# Approximate values from a learned model for possibly hypothetical materials

tetragonal Zr3GeO8(001)/cubic CdTe(110) was studied in ML-r2SCAN+rVV10, where its interfacial dipole shift equals 0.14 eV.
Within ML-r2SCAN+rVV10, rhombohedral GeTe(11-20)/cubic ZnS(100) is found to have an interfacial dipole shift of -0.48 eV.